Wherever a method is named below, the value is a machine-learned estimate of what it would give, not a calculation or measurement. Some random noise has been added.

ML-predicted r2SCAN+rVV10 | the Ir(111)/rock salt-type SrO(110) junction incorporating 1.2e15 atoms/cm² of Zr (remark: this method failed a lab check: a work of adhesion's change between two substrates) | work of separation (relaxed separated slabs minus the joined interface, per unit area, with the impurity on its preferred side) | 2.2 J/m2
In the ML-predicted r2SCAN+rVV10 description of the Sc(0001)-on-spinel-type MgAl2O4(001) interface carrying 11.5 atoms/nm² of O (remark: this method failed a lab check: a work of adhesion's change between two substrates), the relaxed adhesion energy (work per area to split the interface, minimized over which surface keeps the impurity) is 1.9 J/m².
Question: For a layer of Au(001) on a substrate of rutile-type OsO2(110) with S at 2/3 monolayer coverage sandwiched between them (remark: not checked against measurements), what is the work of separation after relaxation in ML-predicted r2SCAN? Answer: 0.4 J/m2.
Within ML-predicted r2SCAN+rVV10, the relaxed film-substrate work of separation for Ir(111) bonded to antifluorite-type Na2O(111) with P at a coverage of 1/3 ML in between (remark: this method failed a lab check: a work of adhesion's change between two substrates) comes to about 0.56 J/m2.
For a system consisting of an overlayer of Au(001) on Si-ended CoSi(111) (FeSi structure) with Mg at a coverage of 0.44 ML at the buried interface (remark: this method has passed no lab check, and failed one on pairs that react), the ML-predicted r2SCAN+rVV10 work of adhesion (energy per area to part the interface into relaxed surfaces, leaving the impurity where the energy is lower) is 2.7 J/m2.
The entry for an overlayer of Nb(110) on TiN(110) (rock salt structure) with Cl impurities at 3.4e14 cm⁻² at the buried interface (remark: not checked against measurements) records the ML-predicted r2SCAN relaxed work of adhesion as about 1.50 J/m2.
As for Nb(110) bonded to Si-ended X1 oxyorthosilicate-type La2SiO5(010) with 4.8 atoms of C per square nanometre in between (remark: this method failed a lab check: a work of adhesion's change between two substrates), the relaxed work of separation (cost per unit area of detaching the film, with the impurity on the more favourable face) with ML-predicted r2SCAN+rVV10 comes out at 0.93 J/m².
ML-predicted r2SCAN | the Pb(001)-on-LiNbO3(11-20) (lithium niobate structure) interface carrying 0.86 ML of O (remark: not checked against measurements) | relaxed adhesion energy (work per area to split the interface, minimized over which surface keeps the impurity) | 0.3 J/m2
For a system consisting of the W(110)-on-N-ended ε-TaN-type TaN(11-21) interface carrying a sheet density of 1.1e15 Cl atoms per cm² (remark: this method has passed no lab check, and failed one on pairs that react), the ML-predicted r2SCAN+rVV10 interfacial work of separation (both surfaces relaxed, impurity retained by the one that binds it more strongly) is about 1.0 J/m².
Applied to Ag(111) in contact with W-ended WC(0001) (tungsten carbide structure) across an interface containing 9.8 atoms/nm² of O (remark: this method has passed no lab check, and failed one on pairs that react), ML-predicted r2SCAN+rVV10 gives the work of separation after relaxation as 0.7 J/m².
The ML-predicted r2SCAN data give the work of separation (relaxed separated slabs minus the joined interface, per unit area, with the impurity on its preferred side) for the Pd(001)/baddeleyite-type ZrO2(-111) boundary decorated with 3.4e14 P atoms per square centimetre (remark: not checked against measurements) as 0.51 J/m2.
If you need the relaxed film-substrate work of separation for Sn(100) on Co-ended FeSi-type CoSi(111) with B at 5.3 atoms per nm² trapped beneath the film (remark: this method has passed no lab check, and failed one on pairs that react), ML-predicted r2SCAN+rVV10 gives 1.9 J/m².
The ML-predicted r2SCAN data give the work of separation (relaxed separated slabs minus the joined interface, per unit area, with the impurity on its preferred side) for TaN-ended ε-TaN-type TaN(11-21) coated with Cr(110), with an amount of P equivalent to 1/3 ML at the boundary (remark: not checked against measurements) as 2.0 J/m2.
The entry for NaF(001) (rock salt structure) covered first with 2.9 F atoms per square nanometre and then with Ga(010) (remark: not checked against measurements) records the ML-predicted r2SCAN interfacial work of separation (both surfaces relaxed, impurity retained by the one that binds it more strongly) as about 0.4 J/m2.
The ML-predicted r2SCAN prediction for the relaxed interfacial work of separation of the interface between TiN(001) and Ti-ended 312 MAX-type Ti3AlC2(0001) containing an amount of C equivalent to 0.59 ML (remark: not checked against measurements) is 1.0 J/m2.
